ML-r2SCAN meta-GGA predicts that Zn and Pt on each other's sites in La3Zn4BiPtO12 in P-1 (charge: 0) has an energy to exchange two nearby atoms of 0.67 eV.
ML-r2SCAN+U+rVV10 gives the cobalt indium oxide Co4InO8 in C2/m an estimated band gap of 1.15 eV.
ML-r2SCAN meta-GGA predicts that ordered Zn0.5Cd0.5O in R-3m (remark: without LO-TO splitting) has a top optical phonon of 481 cm⁻¹.
ML-r2SCAN meta-GGA predicts that the palladium silicide PdSi23 in Fm-3m (remark: without LO-TO splitting) has a top optical phonon of 496 cm⁻¹.
ML-r2SCAN+rVV10 predicts that amorphous Y52Si48 oxynitride with 65% N (remark: a learned potential made the glass) has a density of 4.28 g/cm³.
ML-r2SCAN meta-GGA predicts that CaRh6Sn4 intermetallic in Imm2 has an energy of formation of -0.51 eV per atom.
ML-r2SCAN with HSE06 band edges predicts that the Er/GaN(10-10) interface (remark: this method failed a lab check; 4f levels left out) has an electron barrier of 0.67 eV.
ML-r2SCAN+rVV10 predicts that Ca3TeWO9(110) in C2/c has an ionization potential of 5.62 eV.